Machine-learning estimates.

At the ML-r²SCAN+rVV10 with HSE06 band edges level, rhombohedral Bi₂Se₃ (0001)/tetragonal BaTiO₃ (100) shows a valence offset (film less substrate) of 1.10 eV.

At the ML-r²SCAN+rVV10 with HSE06 band edges level, trigonal Ge₂As₂Te₅ (0001)/cubic InP (111)A, coincidence cell 2 shows a valence offset (film less substrate) of -0.03 eV.

According to ML-r²SCAN+rVV10 with HSE06 band edges, trigonal SnS₂ (0001)/trigonal BaMg₂Sb₂ (0001) has a valence offset (film less substrate) of -2.02 eV.

At the ML-r²SCAN+rVV10 with HSE06 band edges level, cubic PbTe (100)/monoclinic ZrSe₃ (001) shows a valence offset (film less substrate) of 0.80 eV.

According to ML-r²SCAN+rVV10 with HSE06 band edges, corundum-type Mg₄Nb₂O₉ (0001)/tetragonal CdAs₂ (100) has a valence offset (film less substrate) of -3.05 eV.

According to ML-r²SCAN+rVV10 with HSE06 band edges, orthorhombic BaB₂Se₆ (001)/tetragonal Ba₃SiO₅ (001) has a valence offset (film less substrate) of -0.67 eV.

According to ML-r²SCAN+rVV10 with HSE06 band edges, cubic BaO (100)/cubic LaAlO₃ (110) has a valence offset (film less substrate) of 2.07 eV.

According to ML-r²SCAN+rVV10 with HSE06 band edges, t-HfO₂ (100)/rhombohedral KDyS₂ (101̄4) (remark: 4f levels left out) has a valence offset (film less substrate) of -2.00 eV.

At the ML-r²SCAN+rVV10 with HSE06 band edges level, P41212 SiO2(001) on Pbcn BiVO4(010) shows a valence offset (film less substrate) of -1.14 eV.

At the ML-r²SCAN+rVV10 with HSE06 band edges level, cubic Ge (100)/orthorhombic ScAlO₃ (100) shows a valence offset (film less substrate) of 4.27 eV.

According to ML-r²SCAN+rVV10 with HSE06 band edges, tetragonal RbAlF₄ (100)/cubic KZnF₃ (110), coincidence cell 2 has a valence offset (film less substrate) of -1.36 eV.

At the ML-r²SCAN+rVV10 with HSE06 band edges level, cubic ZrO₂ (110)/rhombohedral NaTlO₂ (101̄1) shows a valence offset (film less substrate) of 0.35 eV.

At the ML-r²SCAN+rVV10 with HSE06 band edges level, R-3m Ba3P2O8(0001) on Fm-3m MgO(100) shows a valence offset (film less substrate) of -0.67 eV.

According to ML-r²SCAN+rVV10 with HSE06 band edges, R-3 ScCl3(0001) on P42/ncm AuI(001), fit 2 has a valence offset (film less substrate) of -3.65 eV.

At the ML-r²SCAN+rVV10 with HSE06 band edges level, P4mm PbTiO3(100) on Fm-3m MgO(100) shows a valence offset (film less substrate) of 0.94 eV.

At the ML-r²SCAN+rVV10 with HSE06 band edges level, tetragonal LuPO₄ (110)/rhombohedral Bi₂Te₂S (0001) shows a valence offset (film less substrate) of -3.69 eV.